Estimates, from a fitted model

Columns: ML-estimated volume resistivity [μΩ cm]; ML-estimated bulk modulus K [GPa]
rhombohedral O2 Sb1 Ti2 (R-3m): 318, 90
Mn2N: 174, 140
rhombohedral Os3 Si7 Yb1 (R-3c): 172, 190
PrAl1.5Ge0.5: 66, 74
Ca1 Ir4 P12: 716, 170
Co1 La2 Y2: 151, 39
Fe0.4Cr0.6As2: 179, 120
Co2MnS4: 606, 100
B2 Fe3 Lu1: 97, 180
TlBi1.98W0.02: 136, 40
RhCo1.98Fe0.02As2: 100, 160
Gd1 Ru4 Ta1: 75, 210
cubic C1 Gd1 Ir3 (Pm-3m): 166, 230
AlNbW: 67, 210
In1 Ni1 Pd2: 17.5, 150
I4/mmm NdSi2In2: 32.7, 70
Co4N0.8B0.2: 71, 210
Rh0.47Ru0.53: 8.5, 290
Ir2 S5: 171, 140
Ni4 Sn13 Sr3: 40.1, 65
Tb5(GeBi)2: 152, 65
Al2 Ge2 Sc1: 24.9, 80
NFe2Si1.6C0.4: 88, 190
hexagonal Cd1 Na2 Rh1 (P6_3/mmc): 16.5, 39